Rough figures, taken from calculations and perturbed at random.

The approximate HSE06 partition energy (inside GaAs less inside Ge) for Li_i at the GaAs/Ge(001) heterointerface (sheet concentration of 1.55×10¹⁴ atoms/cm²) is about 0.2 eV.
[approximate r²SCAN] The upper bound on the migration barrier (in all three dimensions) for C migration by the interstitial mechanism in Ga2O3 (C2/m, β-phase, charge +4) is 1.83 eV.
Q: What is the approximate PBE0 binding energy (positive if they attract) (C_N(-1) + H_i(-1) → C_N–H_i(-2)) for H$_{\mathrm{i}}$-C$_{\mathrm{N}}$ in boron nitride (F$\bar{4}$3m)? A: -0.39 eV.
Density functional theory with approximate r²SCAN puts the lowest energy found relative to the nearest pair (charge +1, 3.93 Å apart) for V$_{\mathrm{O}}$-Ga$_{\mathrm{Ge}}$ in rutile germanium dioxide at about 0.6 eV.
Next is Ti$_{\mathrm{Al}}$-Ca$_{\mathrm{Al}}$ in alpha-alumina (R$\bar{3}$c), where approximate HSE06 puts the transition level below conduction band (0/-1) at about 2.70 eV.
Approximate r2SCAN+rVV10 with HSE06 band edges puts the electron barrier for an orthorhombic HfSi(110) contact to SiC(110) (F$\bar{4}$3m) (remark: this method failed a lab check: a barrier's change between two metals on one substrate) at -0.1 eV.
For the junction between Ga$_{0.6875}$Al$_{0.3125}$N and AlN, pseudomorphic on AlN(0001), the approximate HSE06+SOC electron barrier from the first layer into the second is 1.34 eV.
Our approximate HSE06 estimate of the migration barrier (along [0 1 0]) for boron diffusing interstitially in hafnium silicate (I4$_1$/amd, zircon-type, -1 charge state) is about 1.9 eV.
In the case of the Ge/Si(001) heterojunction with Pb on an interfacial Ge or Si site (sheet concentration of 0.84×10¹⁴ atoms/cm²), the shift of the band offsets (Ge less Si) from approximate r²SCAN is 0.0 eV.
Turning to the 4H-SiC/a-Zr$_{0.7}$La$_{0.3}$O$_{1.13}$N$_{0.48}$ interface (remark: a learned potential made the glass), the approximate r2SCAN with hybrid band edges hole barrier amounts to about 1.3 eV.
Here the binding energy (positive if they attract) (Te_As(+1) + Zn_Ga(-1) → Te_As–Zn_Ga(0)) for Zn$_{\mathrm{Ga}}$-Te$_{\mathrm{As}}$ in CuAu-type GaInAs$_2$ (modeled as an ordered alloy) is given by approximate HSE06 as about 0.4 eV.
